Estimated by a model fitted to DFT

| Crystal | System | Theory | Migration barrier [eV] |
|---|---|---|---|
| tetragonal ZrO2 | diffusion of the In_{Zr}-V_{Zr} complex, q = -5 | surrogate r2SCAN meta-GGA | 2.7 |
| rocksalt MgO | diffusion of the Nb_{Mg}-V_{Mg} complex, q = -2 | surrogate r2SCAN meta-GGA | 2.66 |
| ordered zincblende In0.5Ga0.5As | diffusion of the F_{As}-V_{As} complex, q = -1 | ML-estimated HSE06 hybrid DFT | 2.42 |
| zincblende AlAs | interstitial Sr (Sr_{i}) diffusion, q = +2 | surrogate r2SCAN meta-GGA | 1.51 |
| rhombohedral TaLiO3 | interstitial Fe (Fe_{i}) diffusion, q = +3 | ML-predicted r2SCAN meta-GGA | 1.93 |
| garnet Al5Y3O12 | interstitial Ru (Ru_{i}) diffusion, q = 0 | ML-predicted r2SCAN meta-GGA | 1.01 |
| rutile TiO2 | interstitial Al (Al_{i}) diffusion, q = +1 | ML-estimated r2SCAN meta-GGA | 1.26 |
| zincblende CdTe | interstitial Re (Re_{i}) diffusion, q = 0 | surrogate HSE06 hybrid DFT | 0.93 |
| wurtzite AlN | diffusion of the S_{N}-V_{N} complex, q = -2 | ML-HSE06 hybrid DFT | 5.13 |
| monoclinic HfO2 | interstitial As (As_{i}) diffusion, q = +1 | ML-predicted r2SCAN meta-GGA | 2.57 |
| fluorite-type NiSi2 | diffusion of the Sr_{Si}-V_{Si} complex | ML-predicted r2SCAN meta-GGA | 2.06 |
| hexagonal La2O3 | interstitial Cl (Cl_{i}) diffusion, q = +1 | surrogate r2SCAN meta-GGA | 1.21 |